ML estimates for known or invented materials (not calculations)

Si1−xGex (x = 0.53125)–Si0.40625Ge0.5625Sn0.03125 heterointerface on a (001) Ge substrate by ML-HSE06+SOC (remark: this method failed a lab check) => band offset CBM(Si0.40625Ge0.5625Sn0.03125) − CBM(Si0.46875Ge0.53125) 0.12 eV
CdSe–Hg0.625Mg0.375Se0.5Te0.5 heterointerface on a (110) Zn0.75Mg0.25Te substrate by ML-HSE06+SOC (remark: this method failed a lab check) => band offset CBM(Hg0.625Mg0.375Se0.5Te0.5) − CBM(CdSe) -0.03 eV
GaAs0.5625P0.4375/Al0.3125Ga0.6875P on GaP(001) by ML-HSE06+SOC (remark: this method failed a lab check) => band offset CBM(Al0.3125Ga0.6875P) − CBM(GaAs0.5625P0.4375) -0.18 eV
Hg0.3125Mg0.6875S0.5625Te0.4375–GaAs1−xSbx (x = 0.5625) heterointerface on a (001) Zn0.625Cd0.375Te substrate by ML-HSE06+SOC (remark: this method failed a lab check) => band offset CBM(GaAs0.4375Sb0.5625) − CBM(Hg0.3125Mg0.6875S0.5625Te0.4375) -0.26 eV
GaAs1−xSbx (x = 0.0625)–AlxGa1−xAs (x = 0.625) heterointerface on a (001) AlAs substrate by ML-HSE06+SOC (remark: this method failed a lab check) => band offset CBM(Al0.625Ga0.375As) − CBM(GaAs0.9375Sb0.0625) 0.37 eV
AlxGa1−xSb (x = 0.125)–AlAs1−xSbx (x = 0.9375) heterointerface on a (110) GaSb substrate by ML-HSE06+SOC (remark: this method failed a lab check) => band offset CBM(AlAs0.0625Sb0.9375) − CBM(Al0.125Ga0.875Sb) 0.34 eV
Ge–In0.6875Ga0.3125As0.6875Sb0.3125 heterointerface on a (001) In0.25Al0.75As substrate by ML-HSE06+SOC (remark: this method failed a lab check) => band offset CBM(In0.6875Ga0.3125As0.6875Sb0.3125) − CBM(Ge) -0.23 eV
InAs1−xPx (x = 0.375)–InxAl1−xSb (x = 0.75) heterointerface on a (001) InP substrate by ML-HSE06+SOC (remark: this method failed a lab check) => band offset CBM(In0.75Al0.25Sb) − CBM(InAs0.625P0.375) 0.65 eV
In0.0625Al0.9375P/AlAs0.1875P0.8125 on GaAs0.125P0.875(001) by ML-HSE06+SOC (remark: this method failed a lab check) => band offset CBM(AlAs0.1875P0.8125) − CBM(In0.0625Al0.9375P) -0.02 eV
GaSb–In0.5Al0.5As0.25P0.75 heterointerface on a (001) InP substrate by ML-HSE06+SOC (remark: this method failed a lab check) => band offset CBM(In0.5Al0.5As0.25P0.75) − CBM(GaSb) -0.16 eV
Si0.84375Ge0.15625/In0.25Al0.75As on Ge(001) by ML-HSE06+SOC (remark: this method failed a lab check) => band offset CBM(In0.25Al0.75As) − CBM(Si0.84375Ge0.15625) 0.72 eV
InxGa1−xAs (x = 0.1875)–In0.5Al0.5As0.375P0.625 heterointerface on a (001) InP substrate by ML-HSE06+SOC (remark: this method failed a lab check) => band offset CBM(In0.5Al0.5As0.375P0.625) − CBM(In0.1875Ga0.8125As) 0.65 eV